Machine-learned estimates follow: all values approximate what the named method would give, and none is a calculation or measurement. Some random noise has been added.

Method: ML-r2SCAN; property: segregation energy (negative when the best interface site is more stable than a site inside the semiconductor); structure: Y5Ge3 on Si(001) with a single Ru interstitial at the interface (remark: an idealized interface); value: -2.34 eV.
Property: dopant segregation energy (best interface site relative to the semiconductor interior, negative if the interface is preferred); system: an extra C atom between lattice sites placed at the amorphous Zr0.9Y0.1O1.95-on-Si(001) interface (remark: an idealized interface; a learned potential made the glass); ML-r2SCAN value: about -1.1 eV.
Checked the ML-r2SCAN interface segregation energy (referenced to the dopant inside the semiconductor, negative if the best interface site attracts it) for the GdSi (FeB type)/SiGe(001) interface with interstitial W (remark: an idealized interface) and got -3.6 eV.
[ML-r2SCAN] The segregation energy (minimum dopant energy over interface sites minus its energy within the semiconductor) for a substitutional As atom at the Si(111) face beneath a layer of PdSn (remark: an idealized interface) is -0.6 eV.
With the ML-r2SCAN functional, the bulk-to-interface segregation energy for an interstitial O atom located at the Ge(111)/Nb3Ge boundary (remark: an idealized interface) works out to about -1.0 eV.
Using ML-r2SCAN, we find that the segregation energy per dopant atom for a substitutional N atom at the interface between Mo3Si and Ge(001) (remark: an idealized interface) is -2.5 eV.
Evaluating the interfacial dopant segregation energy for NiSi on SiGe(001) with Se on the Si sublattice at the interface (remark: an idealized interface) with ML-r2SCAN gives about -2.5 eV.
ML-r2SCAN puts the segregation energy (negative when the best interface site is more stable than a site inside the semiconductor) for an interstitial Pt atom sitting between the Y2C film and the Si(001) surface (remark: an idealized interface) at -3.3 eV.
For the H interstitial at the plane of contact between amorphous Zr0.8Sc0.2O1.9 and Ge(001) (remark: an idealized interface; a learned potential made the glass), we find the ML-r2SCAN dopant segregation energy (best interface site relative to the semiconductor interior, negative if the interface is preferred) to be about -0.67 eV.
The table lists the ML-r2SCAN segregation energy for a single Sn atom replacing Si at the SiGe(110) face beneath a layer of SrSi (relaxed from COD 1538529) (remark: an idealized interface) as -1.1 eV.
The dopant segregation energy (best interface site relative to the semiconductor interior, negative if the interface is preferred) for one Pd atom in an interstitial position in the interfacial region of amorphous Zr0.9Y0.1O1.95/Si(001) (remark: an idealized interface; a learned potential made the glass), according to ML-r2SCAN, is -0.28 eV.
Entry for a single C interstitial sitting between the Au film and the Ge(111) surface (remark: an idealized interface): ML-r2SCAN minimum segregation energy (interface minus semiconductor interior, at the most favourable site) = -1.4 eV.
The ML-r2SCAN number for the segregation energy per dopant atom of a single Li interstitial in the interfacial region of Na/Si(110) (remark: an idealized interface) is -0.71 eV.
In the case of the ZrGe2/Ge(001) heterointerface hosting C at a site normally held by Ge (remark: an idealized interface), the energy of segregation (dopant at the optimal interface site minus dopant in the semiconductor) from ML-r2SCAN is about -0.45 eV.
